Approximate values: calculated results with some random noise added.

Within the approximate r²SCAN approximation, the unrelaxed W_ad for the crystalline Hf₃AlN₄/a-ZrO₂ interface, interfacial oxygen 7 nm⁻² (remark: a learned potential made the glass) takes the value about 5.7 J/m^2.
The short answer is that the approximate HSE06 segregation energy from bulk Si₀.₂₅Ge₀.₇₅ for P in place of Ge or Si at the interface of Ge on Si0.25Ge0.75(001) (1.59×10¹⁴ per cm²) (remark: the alloy is an ordered stand-in) is 0.0 eV.
Note on the Ga–vacancy pair moving on the Ni sublattice in NiSi (Pnma, orthorhombic): upper-bound estimate of the three-dimensional migration energy barrier with approximate r²SCAN is about 2.20 eV.
Result for the (Ti_Al–C_N) defect complex in AlN (remark: C_N–Ti_Al(+4) may not be converged), approximate HSE06 level, binding energy of the complex (C_N³⁺ + Ti_Al¹⁺ → (C_N–Ti_Al)⁴⁺, > 0 is attractive): about -0.65 eV.
Checked the approximate r²SCAN grain-boundary segregation free energy ΔG_seg for Cu solute in hcp Co at 600 K and got about 0.15 eV.
Based on approximate HSE06, the trap depth E_c − E_t (1-/0) for Ca on Zr's site next to a vacancy of O in monoclinic ZrO2 (P21/c) is estimated at 0.98 eV.
